Source of all values: a machine-learned model estimating the named method's output, not calculations or measurements. Some random noise has been added.

[ML-r²SCAN+rVV10] The interfacial work of separation for Pd(111) on Mo2C(111) with 3/4 ML of boron trapped beneath the film (remark: this method has passed no lab check, and failed one on pairs that react) is 3.93 J/m2.
The segregation energy (final minus initial energy as the dopant leaves the semiconductor interior for the best interface site) for interstitial sulfur where Sc5Si3 (Mn5Si3 type) meets Ge(001) (remark: an idealized interface), according to ML-r2SCAN meta-GGA, is -4.2 eV.
For selenium at the oxygen position complexed with selenium at the oxygen position (Se_O–Se_O) in θ-Al2O3, ML-HSE06 hybrid DFT gives the complex binding energy (> 0 is attractive) for neutral defects as -1.6 eV.
The ML-r²SCAN+rVV10 data give the relaxed adhesion energy (work per area to split the interface, minimized over which surface keeps the impurity) for Mg(0001) deposited over fluorine impurities at 8.9e14 cm⁻² on TiB(210) (remark: this method has passed no lab check, and failed one on pairs that react) as about 1.49 J/m2.
The ML-r²SCAN+rVV10 number for the relaxed work of adhesion of the Ta(110)/Sc2O3(110) boundary decorated with 1/3 ML of zirconium (remark: this method failed a lab check: a work of adhesion's change between two substrates) is about 2.2 J/m2.
Estimated complex binding energy (positive means attraction) for neutral pair from neutral constituents for O-site Si adjacent to Cu at an interstitial site in ZrHfO4 (Pc, an ordered alloy) (ML-HSE06 hybrid DFT): about 2.6 eV.
For a system consisting of Se on Si's site next to interstitial Ta in diamond cubic Si (Fd-3m), the ML-HSE06 hybrid DFT pairing energy (energy cost of separating the pair) for neutral defects is 0.9 eV.
For the incremental interstitial binding energy for niobium at an interstitial site bound to the vacancy-centred As4V cluster in diamond-cubic Ge (Fd-3m) (remark: all defects neutral), the ML-HSE06 hybrid DFT value is 1.4 eV.
The short answer is that the ML-HSE06 hybrid DFT complex binding energy for neutral defects (positive means attraction) for the carbon-silicon pair (CTi–SiO) in anatase titanium dioxide (I4₁/amd, no. 141) is 1.69 eV.
The predicted segregation energy (best interface site versus semiconductor bulk, negative values favour pile-up) for an interstitial chlorine atom at the junction of amorphous Al0.9Mg0.1O1.45 and SiGe(001) (remark: an idealized interface; a learned potential made the glass), using ML-r2SCAN meta-GGA, is -3.2 eV.
Note that the ML-r²SCAN+rVV10 film-substrate work of separation (including relaxation, with the impurity remaining on the surface where it is more stable) for the Ag(111)/Ti2N(101) stack with sulfur at an areal density of 7.0 nm^-2 between the layers (remark: this method has passed no lab check, and failed one on pairs that react) is 0.86 J/m2.
The work of separation (relaxed separated slabs minus the joined interface, per unit area, with the impurity on its preferred side) for the Ca(001)/B-terminated ZrB2(0001) stack with 2.9e14 atoms/cm² of carbon between the layers (remark: not checked against measurements), according to ML-r2SCAN meta-GGA, is 2.7 J/m2.
With exchange and correlation described by ML-HSE06 hybrid DFT, the complex binding energy (energy cost of separating the pair) for neutral defects for a substitutional tin impurity adjacent to an interstitial cobalt atom (Sn_Ge–Coᵢ) in diamond-cubic germanium (Fd3̄m) is 0.1 eV.
With exchange and correlation described by ML-r2SCAN meta-GGA, the segregation energy per dopant atom for the iron interstitial in the interfacial region of Nb (bcc)/Ge(111) (remark: an idealized interface) is -3.17 eV.
